Surrogate-model predictions

## LaMg$_{3}$(100) (Fm-3m) deposited on IrGe(001) (Pnma)
ML-estimated r²SCAN+rVV10 results
work of separation per unit area: 2.91 J/m2

## interface between CuAu(101) and PbF$_{2}$(111) (fluorite type)
ML-estimated r²SCAN+rVV10 results
remark: this method failed a lab check: a work of adhesion's change between two substrates
interface separation energy: 0.66 J/m2

## I4/m Ti5Se4(100) on R-3m CdCl2(0001)
ML-estimated r²SCAN+rVV10 results
remark: this method failed a lab check: work of separation
work of separation per unit area: 0.25 J/m2

## Pm-3m TbZn(100) on Fd-3m HfMo2(100)
ML-estimated r²SCAN+rVV10 results
work of separation per unit area: 3.69 J/m2